* BaCoGeH (space group R3): ML-DFT (r2SCAN) reflectance (650 nm) 42 %
* FeSiTeSe2 (space group P3m1): ML-DFT (r2SCAN) reflectance (650 nm) 35 %